According to ML-HSE06 hybrid DFT, the (001) surface of BaCaZnSb2 [C2/m] (from the bulk band edges) has an ionization potential (IP) of 2.8 eV. According to ML-r2SCAN meta-GGA, YIn3 on Si(111) has an interface energy of 0.6 J/m2. At the ML-HSE06 hybrid DFT level, europium on the lead site (Eu$_\text{Pb}$) in orthorhombic Pb$_3$ZrTi$_2$O$_9$ [Pmm2, orthorhombic] (remark: further charges may be stable) shows a (0/+) defect level above the top of the valence band of 1.7 eV. At the ML-r²SCAN+rVV10 with HSE06 band edges level, the MgGeN$_2$(010) (Pna2$_1$)/SrBi$_2$Ta$_2$O$_9$(100) (Cmc2$_1$) interface shows a valence band offset (MgGeN$_2$ relative to SrBi$_2$Ta$_2$O$_9$) of 0.6 eV. According to ML-HSE06 hybrid DFT, triclinic Ni$_{30}$H$_{28}$N$_2$O$_4$S$_4$ [P$\bar{1}$, triclinic] has an estimated E$_g$ of 0.0 eV. At the ML-DFT (PBEsol) level, trigonal Tl$_3$Si$_{26}$ [P$\bar{3}$m1, trigonal] shows an intrinsic resistivity at 300 K of 48 μΩ-cm. At the ML-HSEsol level, Cs2Sn4TeI8 [I4/m] shows an ion-clamped dielectric constant of 5.8. At the ML-r2SCAN meta-GGA level, amorphous Ge15Ga11Te58Se16 (remark: a learned potential made the glass) shows an ε$_s$ of 23. At the ML-HSE06 hybrid DFT level, a-Si$_9$Ge$_5$Te$_{86}$ (remark: a learned potential made the glass) shows an estimated electronic gap not counting tail states of 1.3 eV. At the ML-r2SCAN meta-GGA level, the trigonal Y$_3$P$_2$Se(10$\bar{1}$2) surface [P$\bar{3}$m1, trigonal] shows a surface formation energy of 0.8 J/m2. At the ML-r²SCAN+U level, CrO2 [C2/c] shows a modulus of elasticity in shear of 74 GPa. According to ML-HSE06 on a learned potential's paths, Na vacancy (V(Na)) diffusion in Na2CoSiS4 [P1] (ion charge: 1, path: the easiest) has a diffusion energy barrier of 0.4 eV. According to ML-r2SCAN meta-GGA, the (10-12) surface of Rb2Se2 [P63/mmc] has an ionization potential (IP) of 3.1 eV. At the ML-r²SCAN on a learned potential's paths level, Si migration by the interstitial mechanism in Mg2Si [R-3] (path: the easiest) shows a diffusion energy barrier of 0.9 eV. According to ML-HSE06 hybrid DFT, trigonal LaY$_2$Se$_3$ [P$\bar{3}$m1, trigonal] has an estimated E$_g$ of 0.0 eV. According to ML-r²SCAN+U, orthorhombic V$_6$CrCdO$_{13}$F$_4$ [Cmcm, orthorhombic] has an estimated E$_g$ of 0.9 eV. According to ML-r2SCAN meta-GGA, triclinic InGa$_2$AlO$_6$ [P$\bar{1}$, triclinic] has a ΔH$_f$ of -2.3 eV/atom. According to ML-HSE06 hybrid DFT, amorphous Ge25Si33S28Te14 (remark: a learned potential made the glass) has an estimated electronic gap not counting tail states of 1.8 eV. According to ML-r2SCAN meta-GGA, the triclinic K$_3$CaMg$_5$Al$_3$P$_8$(001) surface [P1, triclinic] has an ionization potential (IP) of 2.1 eV. At the ML-HSE06 hybrid DFT level, monoclinic C$_4$H$_{16}$Cl$_4$N$_2$O$_2$Pt [P2$_1$/c, monoclinic] shows an estimated E$_g$ of 3.5 eV. At the ML-PBEsol + SOC level, cubic Ir$_3$Sn [Pm$\bar{3}$n, cubic] shows an intrinsic resistivity at 300 K of 63 μΩ-cm. According to ML-r²SCAN+rVV10, Pnma BaCu2Se2(100) on Pnma CaSc2O4(001) (remark: this method failed a lab check) has an interface separation energy of 1.1 J/m2. At the ML-r2SCAN meta-GGA level, the orthorhombic BaSi$_2$Te$_6$(001) surface [Cmce, orthorhombic] shows an ionization potential (IP) of 5.3 eV. At the ML-r²SCANh level, triclinic Sr$_4$O$_7$ [P$\bar{1}$, triclinic] shows an ion-clamped dielectric constant of 3.0. At the ML-r²SCAN+rVV10 with HSE06 band edges level, the Si(100) (Fd$\bar{3}$m)/CdZnTe$_2$(112) (P$\bar{4}$m2) [zincblende (110)] interface shows a valence band offset (Si relative to CdZnTe$_2$) of 0.4 eV. According to ML-DFT (PBEsol), tetragonal Ho$_{11}$In$_6$Ge$_4$ [I4/mmm, tetragonal] has a ΔH$_f$ of -0.7 eV/atom. At the ML model of a dielectric-dependent hybrid + SOC level, a BaGe$_{0.5}$Ti$_{0.5}$O$_3$/Na$_{0.5}$K$_{0.5}$TaO$_3$ heterostructure, pseudomorphic on Sr$_{0.5}$Pb$_{0.5}$SnO$_3$(001) (remark: this method failed a lab check) shows a conduction band offset (K$_{0.5}$Na$_{0.5}$TaO$_3$ relative to BaTi$_{0.5}$Ge$_{0.5}$O$_3$) of -0.4 eV. At the ML-HSE06 hybrid DFT level, orthorhombic Na$_3$S(CO$_3$)(TaO$_4$) [Pmc2$_1$, orthorhombic] shows an ion-clamped dielectric constant of 2.7. At the ML-DD-RSH-CAM level, Si on Sb's site in SrSbO2Br [Cmcm] (remark: further charges may be stable) shows a (0/+) defect level above the top of the valence band of 2.4 eV. According to an ML model of the study of a defect (r²SCAN, against HSE06's band edges), interstitial Mg in Y2ScN3 [P-3m1] (remark: further charges may be stable) has a ΔE$_f$ of the defect at midgap under optimal growth conditions for its formation of 2.0 eV. At the ML-r2SCAN meta-GGA level, a dilute Si solute in cubic Mn (manganese metal) [P4$_1$32, cubic] shows a solution enthalpy referenced to the pure solute element of -0.8 eV. According to ML-r²SCAN+rVV10, the Al(111)–single-layer Bi$_2$Se$_3$ interface has an unrelaxed work of adhesion of 0.5 J/m2.